Estimates, from a fitted model

# ML-estimated stiffness coefficient C11 [GPa]; ML-estimated highest optical mode frequency [cm⁻¹]; ML-estimated Young's modulus E [GPa]; ML-estimated compression modulus [GPa]
intermetallic MnGaCu₂ | 123 220 110 110
Mg₃Al₂C₃O₁₂ | 288 1500 180 130
Nb₅SiB₂ | 431 590 370 230
Si₀.₈₆Y₀.₁₄O₁.₉₀₉ | 174 1200 130 100
CeRh₄Sb₁₂ (cerium rhodium antimonide) | 174 230 130 90
Pd3.69Rh0.31 | 249 220 150 190
Gd₃Lu₄Si₄As₃O₂₆ | 253 1000 170 150
intermetallic Cu₀.₉₈Ni₀.₀₂ | 173 260 130 140
Ir₀.₆₄Sn₀.₃₆O₂ (iridium tin oxide) [#136] | 304 770 250 250
VGaO4 [P3121] | 63 980 62 40
intermetallic Mn₀.₉₁Au₀.₀₉ | 152 290 170 110
In₀.₀₉Sc₀.₉₁MnO₃ (indium scandium manganese oxide) | 260 710 190 180
Ce10S19 | 142 320 100 80
intermetallic CaTb | 36.7 130 33 26
Zr5AlB2 | 227 600 190 120
intermetallic LuCoMo | 210 280 120 140
TiN₀.₀₅₄₆C₀.₈₅₅₄ | 502 700 450 240
Cl₃HgK | 33.9 280 22 21
Na₂CuAs₂F₁₄ | 41.6 780 30 20
Ca2GeB2O7 | 277 1200 190 140
Li₂CaO₂ (lithium calcium oxide) | 195 520 160 90
PbMg₀.₁₅Nb₀.₈₅O₃ (lead magnesium niobium oxide) | 154 830 110 100
CdSe₀.₉Cl₀.₁ | 68 230 41 49
intermetallic Mn₀.₆Fe₀.₄ | 173 310 190 120
intermetallic Ta₁.₂₁Ru₀.₇₉ | 407 250 270 260
K0.8Ti0.2 | 7.8 180 4.5 5.1
NaGaS₂ (sodium gallium sulfide) | 77 390 39 36
ClBr [Fm-3m] | 11.3 410 12 7.6
Al₀.₃₉Sc₀.₆₁N (aluminum scandium nitride) [#186] | 334 750 290 180
Zn₂Si (zinc silicide) | 135 260 130 77
W0.25Mo0.75C1.007 | 668 690 587 370
Cr₂Ge₃Al₁₈ | 160 370 140 90